These calculated values have been blurred a little, so none is exact.

Property: ΔEv (AlSb relative to GaSb); system: the AlSb/GaSb heterojunction on InAs(110); approximate HSE06 + SOC value: -0.36 eV.
The value we adopt for the approximate PBE0 association energy ((Ge_In-F_i)^• from Ge_In^• + F_i^×, positive = bound) of a fluorine–germanium defect pair (F_i–Ge_In) in bixbyite In2O3 (remark: Ge_In–F_i can rearrange into a lower defect; F_i can rearrange into a lower defect) is -0.03 eV.
According to approximate HSE06, the association energy ((Va_O-Va_O)′ from Va_O^× + Va_O^× + e⁻, positive = bound) for a vacancy of O next to a vacancy of O in alpha-quartz GeO2 (P3121) equals 0.49 eV.
What does approximate r2SCAN give for the segregation energy at the most favourable site of Ir in Ta at 550 K? about -0.46 eV.
When Be migration by the vacancy mechanism in In2O3 (Ia-3, bixbyite, on In's site, paired with a vacancy of In, charge -4) (remark: The guest and the vacancy have formal charges of one sign, so they may repel, and be kept together only by the definition) is treated with approximate HSE06, the energy of the highest saddle point for an impurity jump is 1.0 eV.
The short answer is that the approximate r2SCAN+rVV10 work per unit area to separate the interface into two free surfaces for a Cu2HgSiS4(010)/PbS(111) stack is 0.37 J/m².
The ΔEc (LaVO4 relative to InGaP2) obtained with approximate r2SCAN+rVV10 with HSE06 band edges for P21/c LaVO4(010) on P-4m2 InGaP2(112) [zincblende (110)] is -0.37 eV.
